| Crystal | Symmetry | Theory | Static dielectric constant |
|---|---|---|---|
| orthorhombic CrCuO$_6$Te | Pca2$_1$ | ML-r2SCAN and HSE06 | 14.4 |
| trigonal Ga$_2$La$_3$O$_9$Sc | P$\bar{3}$c1 | ML-r2SCAN | 36.2 |
| rhombohedral tribarium diarsenide (Ba$_3$As$_2$) | R$\bar{3}$ | ML-r2SCAN and r2SCAN+rVV10 | 18.0 |
| F6LiRb2Sc | I4/m | ML-r2SCAN | 8.4 |